Machine-learning estimates, not calculations

ML-estimated HSE06 run on wurtzite gallium nitride in P63mc, complex of interstitial Fe and Si substituting for Ga finished: binding energy E_b (Fermi level at the conduction band minimum, > 0 is attractive) = 0.06 eV
ML-estimated HSE06 run on monoclinic HfO2 in P21/c, Cd on Hf's site next to interstitial Na finished: binding energy E_b (Cd(Hf)^{-1} + Na(i)^{+1} → (Cd(Hf)–Na(i))^{0}, > 0 is attractive) = 0.72 eV